Neural-network predictions for materials that may not exist

ML-DFT (r2SCAN) predicts that hexagonal ThPtAl (No. 189) (remark: without LO-TO splitting) has a highest phonon wavenumber at q = 0 (without LO–TO splitting) of 277 cm^-1.

ML-DFT (r2SCAN) predicts that tetragonal RuGa3 (No. 136) (remark: without LO-TO splitting) has a highest phonon wavenumber at q = 0 (without LO–TO splitting) of 317 cm^-1.

ML-DFT (r2SCAN) predicts that orthorhombic SrCuAcS3 (No. 63) (remark: without LO-TO splitting) has a highest phonon wavenumber at q = 0 (without LO–TO splitting) of 284 cm^-1.

ML-DFT (r2SCAN) gives triclinic Zr7MoO16 (No. 1) (remark: without LO-TO splitting) a highest phonon wavenumber at q = 0 (without LO–TO splitting) of 743 cm^-1.

ML-r2SCAN+U gives orthorhombic Sr4MnTaO8 (No. 65) (remark: without LO-TO splitting) a highest phonon wavenumber at q = 0 (without LO–TO splitting) of 821 cm^-1.

ML-r2SCAN+U predicts that triclinic Ca7Cu2Ni7Bi14O43 (No. 1) (remark: without LO-TO splitting) has a highest phonon wavenumber at q = 0 (without LO–TO splitting) of 626 cm^-1.

ML-DFT (r2SCAN) predicts that monoclinic Ni3Ga2Ge (No. 12) (remark: without LO-TO splitting) has a highest phonon wavenumber at q = 0 (without LO–TO splitting) of 305 cm^-1.

ML-r2SCANh predicts that monoclinic SrCaTa2N2O4 (No. 5) (remark: without LO-TO splitting) has a highest phonon wavenumber at q = 0 (without LO–TO splitting) of 966 cm^-1.

ML-r2SCAN+rVV10 gives triclinic Na4LiF5 (No. 2) (remark: without LO-TO splitting) a highest phonon wavenumber at q = 0 (without LO–TO splitting) of 443 cm^-1.

ML-r2SCAN+rVV10 predicts that tetragonal Ca5Hf4S13 (No. 82) (remark: without LO-TO splitting) has a highest phonon wavenumber at q = 0 (without LO–TO splitting) of 376 cm^-1.

ML-DFT (r2SCAN) predicts that trigonal HfB2O5 (No. 152) (remark: without LO-TO splitting) has a highest phonon wavenumber at q = 0 (without LO–TO splitting) of 1356 cm^-1.

ML-r2SCAN+U predicts that BiVSbO6 (C2/c) (remark: without LO-TO splitting) has a highest phonon wavenumber at q = 0 (without LO–TO splitting) of 704 cm^-1.